IrZn2Ge (space group P3m1) / ML-PBEsol with spin–orbit coupling / intrinsic resistivity at 300 K: 20.5 μΩ-cm
orthorhombic ErRhC2 (space group Amm2, orthorhombic) / ML-r²SCAN / intrinsic resistivity at 300 K: 47 μΩ-cm
ScTiN2 (space group R-3m) / ML-PBEsol / intrinsic resistivity at 300 K: 13.2 μΩ-cm
tetragonal YNi4Bi2 (space group P4_2/mnm, tetragonal) / ML-r²SCAN / intrinsic resistivity at 300 K: 44.2 μΩ-cm
β-ditantalum nitride / ML-r²SCAN / intrinsic resistivity at 300 K: 28.5 μΩ-cm
monoclinic Er3Ta3Mn2Te6S2 (space group P2/m, monoclinic) / ML-r²SCAN / intrinsic resistivity at 300 K: 143 μΩ-cm
Na2Nb6NiN3 (space group Pmc21) / ML-r²SCAN / intrinsic resistivity at 300 K: 58 μΩ-cm
tetragonal Mg5In12CuGe2Pt3 (space group P4/mbm, tetragonal) / ML-r²SCAN / intrinsic resistivity at 300 K: 26.3 μΩ-cm
Ce2UTaN6 (space group P21/c) / ML-r²SCAN / intrinsic resistivity at 300 K: 110 μΩ-cm
tetragonal CaRh2Si2 (space group I4/mmm, tetragonal) / ML-PBEsol with spin–orbit coupling / intrinsic resistivity at 300 K: 12.7 μΩ-cm
cubic ZrV2 (space group Fd-3m, cubic) / ML-PBEsol with spin–orbit coupling / intrinsic resistivity at 300 K: 131 μΩ-cm
tetragonal ScRu2Si2 (space group I4/mmm, tetragonal) / ML-r²SCAN / intrinsic resistivity at 300 K: 18.4 μΩ-cm
tetragonal Ta4GeP (space group P4/mcc, tetragonal) / ML-r²SCAN / intrinsic resistivity at 300 K: 65 μΩ-cm
CoSn4Bi (space group C2/c) / ML-r²SCAN / intrinsic resistivity at 300 K: 70 μΩ-cm
Cu4Zn3Ga2 (space group P4/mmm) / ML-r²SCAN / intrinsic resistivity at 300 K: 7.2 μΩ-cm
trigonal Li4Tl3CdPb4 (space group P3m1, trigonal) / ML-PBEsol / intrinsic resistivity at 300 K: 57 μΩ-cm
cubic ZrPtZnIn (space group F-43m, cubic) / ML-r²SCAN / intrinsic resistivity at 300 K: 27.4 μΩ-cm
trigonal AgTa2S4 (space group P3m1, trigonal) / ML-r²SCAN / intrinsic resistivity at 300 K: 103 μΩ-cm
cubic copper ditelluride (space group Pa-3, cubic) / ML-PBEsol with spin–orbit coupling / intrinsic resistivity at 300 K: 64 μΩ-cm
MgZnSn (space group F-43m) / ML-r²SCAN / intrinsic resistivity at 300 K: 22.0 μΩ-cm
cubic MgNiBi (space group F-43m, cubic) / ML-r²SCAN / intrinsic resistivity at 300 K: 9.6 μΩ-cm
Ca3AcGa8 (space group P6/mmm) / ML-r²SCAN / intrinsic resistivity at 300 K: 37.3 μΩ-cm
rhombohedral TmNi2P2Pd2 (space group R3m, rhombohedral) / ML-PBEsol with spin–orbit coupling / intrinsic resistivity at 300 K: 32.3 μΩ-cm
trigonal Ni5Au4Ga2 (space group P-3m1, trigonal) / ML-r²SCAN / intrinsic resistivity at 300 K: 12.2 μΩ-cm
orthorhombic SrRhBi3 (space group Pmn2_1, orthorhombic) / ML-r²SCAN / intrinsic resistivity at 300 K: 94 μΩ-cm
WMoOsB (space group Cmc21) / ML-r²SCAN / intrinsic resistivity at 300 K: 42.6 μΩ-cm
Y2C3 (space group Cmcm) / ML-PBEsol / intrinsic resistivity at 300 K: 46.2 μΩ-cm
Ba3Co2O7 (space group I4/mmm) / ML-r²SCAN / intrinsic resistivity at 300 K: 61 μΩ-cm
hexagonal LuBGe (space group P-6m2, hexagonal) / ML-PBEsol / intrinsic resistivity at 300 K: 15.6 μΩ-cm
HfZrOs2 (space group Amm2) / ML-r²SCAN / intrinsic resistivity at 300 K: 10.4 μΩ-cm
triclinic ScTiPt2 (space group P-1, triclinic) / ML-r²SCAN / intrinsic resistivity at 300 K: 50 μΩ-cm
La16Sn24Ge7SbPt32 (space group C2/m) / ML-r²SCAN / intrinsic resistivity at 300 K: 62 μΩ-cm